MgAg3Ga (Fmm2) by ML-DFT (r2SCAN) -> free-carrier plasma frequency 6.61 eV
Nd2ZnTiO6 (P2_1/c, #14), (010) face, from the bulk band edges by ML-DFT (r2SCAN) (remark: 4f levels left out) -> ionization potential (IP) 6.41 eV
Zr3Ta4Nb2N12 (P-6, #174) by ML-DFT (r2SCAN) -> formation enthalpy -1.42 eV/atom
β-thorium tetrachloride, substitutional Y on the Th site by ML-r2SCAN+rVV10 with HSE06 band edges (remark: further charges may be stable) -> acceptor ionization energy (-/0) 1.20 eV
ordered Sr0.5Ca0.5SiF6 (P2, #3) by ML-DFT (r2SCAN) -> predicted electronic band gap 7.71 eV
Sr7Th7Be3P16 (I-42m, #121) by ML-r2SCAN+rVV10 -> me* 0.49 m₀
monoclinic scandium tantalate (110)/monoclinic gallium oxide (100) heterostructure by ML-r2SCAN+rVV10 with HSE06 band edges -> VBM of the film relative to the substrate -0.11 eV
Li3AgCl4 (Pmn2_1, #31) by ML-DFT (r2SCAN) -> formation enthalpy -1.72 eV/atom